Rough figures, taken from calculations and perturbed at random

* zinc-blende GaAs (F-43m), hydrogen–indium defect pair (H_i–In_Ga): approximate HSE06 Eb (positive = bound) for p-type limit, EF = Ev 0.16 eV
* monoclinic HfO2 (P21/c), La on Hf's site next to interstitial H: approximate HSE06 Eb (positive = bound) for La_Hf′ + H_i• -> (La_Hf-H_i)× 0.2 eV